Machine-learning estimates, not calculations

estimated r2SCAN+rVV10 gives cubic Au(111) on top of cubic VTc(111) a W_sep of 3.26 J m⁻².

estimated r2SCAN+rVV10 gives orthorhombic Na2PtO2(001) on top of SnSe(010) (Cmcm) a W_sep of 0.48 J m⁻².

estimated r2SCAN+rVV10 predicts that hexagonal Sc5Ge3(10-10) on top of hexagonal YB2(11-20) has a W_sep of 2.73 J m⁻².

estimated r2SCAN+rVV10 predicts that rhombohedral PtCoO2(0001) on top of trigonal HfS2(0001) (remark: this method failed a lab check: work of separation) has a W_sep of 2.18 J m⁻².

estimated r2SCAN+rVV10 gives cubic LaSn3(110) on top of orthorhombic AuSn4(010) a W_sep of 1.14 J m⁻².

estimated r2SCAN+rVV10 predicts that orthorhombic Ba2ZnAs2(010) on top of monoclinic Y2GeO5(10-1) has a W_sep of 1.12 J m⁻².

estimated r2SCAN+rVV10 gives orthorhombic Si2CN4(100) on top of tetragonal AgYTe2(001) a W_sep of 0.81 J m⁻².

estimated r2SCAN+rVV10 gives rhombohedral CaCN2(01-12) on top of cubic ZnSe2(110) a W_sep of 0.47 J m⁻².

estimated r2SCAN+rVV10 predicts that cubic LuIr2(100) on top of monoclinic TaTe2(20-1) has a W_sep of 1.68 J m⁻².

estimated r2SCAN+rVV10 predicts that an Ag(001) coating on Ni2Si(100) (Co2Si structure) (remark: this method has passed no lab check, and failed one on pairs that react) has a W_sep of 2.34 J m⁻².

estimated r2SCAN+rVV10 predicts that trigonal GeO2(10-10) on top of cubic AlAs(110) has a W_sep of 2.27 J m⁻².

estimated r2SCAN+rVV10 gives P4/nmm ZrSiS(001) on Pnma SrZrO3(010) (remark: this method failed a lab check: work of separation) a W_sep of 0.68 J m⁻².

estimated r2SCAN+rVV10 predicts that cubic LaZn(100) on top of orthorhombic NiB(111) has a W_sep of 2.91 J m⁻².

estimated r2SCAN+rVV10 gives cubic ScRh3(110) on top of cubic LaMg3(110) a W_sep of 3.74 J m⁻².

estimated r2SCAN+rVV10 predicts that hexagonal ThIr5(10-10) on top of W(111) (Im-3m) has a W_sep of 5.39 J m⁻².

estimated r2SCAN+rVV10 gives cubic Mo3Ge(100) on top of tetragonal W5Si3(100) a W_sep of 3.93 J m⁻².

estimated r2SCAN+rVV10 predicts that tetragonal Pt2Si(101) on top of orthorhombic Pd3Te2(021) has a W_sep of 2.3 J m⁻².

estimated r2SCAN+rVV10 gives Pm-3m BaSnO3(100) on I4/mmm PbF4(001) a W_sep of 0.99 J m⁻².

estimated r2SCAN+rVV10 predicts that trigonal CaZn2P2(0001) on top of trigonal MgO2H2(0001) has a W_sep of 0.33 J m⁻².

estimated r2SCAN+rVV10 predicts that Fm-3m TiN(100) on P63/mmc Co(10-10) has a W_sep of 2.62 J m⁻².

estimated r2SCAN+rVV10 predicts that cubic NbC(100) on top of cubic Pt(111) has a W_sep of 3.28 J m⁻².

estimated r2SCAN+rVV10 predicts that TaN(11-20) (P-62m) on top of orthorhombic ScAlN2(110) [wurtzite (10-10)] (remark: this method failed a lab check: work of separation) has a W_sep of 1.79 J m⁻².

estimated r2SCAN+rVV10 gives I4/mmm TiGa3(001) on Aem2 Bi2TeO5(100) (remark: this method failed a lab check: work of separation) a W_sep of 1.19 J m⁻².

estimated r2SCAN+rVV10 predicts that a Cu(111) coating on TiAl-ended Ti3AlC(001) (antiperovskite structure) (remark: this method has passed no lab check, and failed one on pairs that react) has a W_sep of 3.07 J m⁻².